Neural-network predictions for real and hypothetical materials (not simulated directly):

When FeGa2Al (P-421m) (temperature: 300) is calculated with ML-r²SCAN, the Tr(κ_L)/3 of the isotopically pure material at room temperature (BTE, r2SCAN functional) is 6.1 W/(m K). When Mg2 O4 Sn1 (Cmc2_1, No. 36) is calculated with ML-r2SCAN0, the electronic part of the relative permittivity (ε_el) is 3.22. We ran ML-r2SCAN+rVV10 on Bi4 O11 Ra1 Se2 (P2/m, No. 10) and found that its predicted energy band gap is 2.86 eV. We ran ML-r²SCAN on the Mg2 Sn1(111) surface (Fm-3m, No. 225) and found that its VBM depth below vacuum is 3.44 eV. We ran ML-r2SCAN+rVV10 on the ordered Hg0.2Cd0.8Te(11-20) surface (R3m, No. 160) and found that its VBM depth below vacuum is 5.45 eV. We ran an ML model of a dielectric-dependent hybrid + SOC on the β-(Al0.125Ga0.875)2O3/β-Ga2O3 heterojunction, pseudomorphic on β-AlIn0.5Ga0.5O3(010) (remark: this method failed a lab check) and found that its CBO (β-Ga2O3 − β-Al0.25Ga1.75O3) is -0.22 eV. We ran ML-r2SCAN+U on ISSe4·H2Se (C2/c, No. 15) and found that its bulk elastic modulus is 10.9 GPa. When Ge1 Ni2 P1 (Pbca, No. 61) is calculated with ML-r²SCAN, the unscreened plasma frequency is 3.66 eV. When Al3 Li1 Sb2 Sn1 (Imm2, No. 44) is calculated with ML-r²SCAN, the predicted energy band gap is 0.89 eV. We ran ML-r²SCAN on SrCaAu2 (P2/c) and found that its bulk elastic modulus is 44.1 GPa. We ran ML-HSE06 on a-Si0.43Ta0.41Al0.16O2.12 (remark: a learned potential made the glass) and found that its predicted band gap E_g including band-tail states is 4.91 eV. We ran ML-r²SCAN on Co1 Cu4 Rh3 Ti6 Zr2 (Cm, No. 8) and found that its unscreened plasma frequency is 2.21 eV. We ran ML-r2SCAN+rVV10 on the (211) surface of Y2Cu2Ag (P4/mbm) and found that its workfunction is 3.45 eV. We ran ML-HSE06 on the O20 Sn7 Ti3(041) surface (Cmmm, No. 65) (from the bulk band edges) and found that its VBM depth below vacuum is 8.62 eV. When Ag1 C1 N1 S1 (Pnnm, No. 58) is calculated with ML-r²SCAN, the static dielectric constant is 7.4. When 1L-HfSe2 supported on Pt(110) is calculated with ML-r2SCAN+rVV10 with HSE06 band edges (remark: this method failed a lab check), the n-type Schottky barrier height is 0.45 eV. We ran ML-r²SCAN on the La2 O4 Se1 Si1(107) surface (I4/mmm, No. 139) (from the bulk band edges) and found that its VBM depth below vacuum is 5.18 eV. We ran ML-r2SCAN+rVV10 on Ca3 In4 La1 (R-3m, No. 166) and found that its G is 23.1 GPa. When the Fe2 Ni3 Si1(001) surface (Cmmm, No. 65) is calculated with ML-r²SCAN, the workfunction is 4.61 eV. When Ca1 Ga2 S4 (P2, No. 3) is calculated with ML-r2SCAN+rVV10, the Tr(κ_L)/3 of the isotopically pure material at room temperature (BTE, r2SCAN functional) is 1.77 W/(m K). When the (010) surface of K2CrO4 (Pnma) (from the bulk band edges) is calculated with ML-HSE06, the VBM depth below vacuum is 7.73 eV. We ran ML-r2SCAN+rVV10 with HSE06 band edges on Pt3Sn(111) bonded to BeO(11−20) (wurtzite structure) and found that its n-type Schottky barrier height is 5.54 eV. When the Bi14 O36 W5(100) surface (C2, No. 5) is calculated with ML-r²SCAN, the r²SCAN ΔE_ads(O) is 2.85 eV. When the Sr0.5Ca0.5TiO3/SrZrO3 heterojunction, pseudomorphic on KTaO3(001) is calculated with an ML model of a dielectric-dependent hybrid + SOC (remark: this method failed a lab check), the CBO (SrZrO3 − Sr0.5Ca0.5TiO3) is 1.68 eV. We ran ML-r2SCAN+rVV10 on Bi1 Se3 Tb1 (R3m, No. 160) and found that its Tr(κ_L)/3 of the isotopically pure material at room temperature (BTE, r2SCAN functional) is 2.93 W/(m K). We ran ML-r2SCAN+rVV10 with HSE06 band edges on a B32 LiGa(110)/orthorhombic BaZnOS(011) Schottky contact, lattice match 3 (remark: this method failed a lab check) and found that its n-type Schottky barrier height is 1.30 eV. When Cu3 Mg1 S4 Sc1 Si1 Te2 (R3m, No. 160) is calculated with ML-r²SCAN (remark: without LO-TO splitting), the highest-frequency Γ mode without LO–TO splitting is 487 cm^-1. We ran ML-r2SCAN+rVV10 on Rb2AgAlP2 (Ibam) and found that its bulk elastic modulus is 35.0 GPa. We ran ML-r²SCAN on F6 Ir1 La1 (R-3, No. 148) and found that its G is 12.9 GPa. We ran ML-r²SCAN on Mg2 Nb2 O8 Ta1 (P-1, No. 2) and found that its hole mass is 3.3 m0. When N31 Zr30 (P3m1, No. 156) is calculated with ML-r²SCAN, the enthalpy of formation is -1.92 eV per atom. When the (010) surface of Sc2Pt3Si5 (Cmc21) is calculated with ML-r²SCAN, the γ_surf is 1.25 J m-2.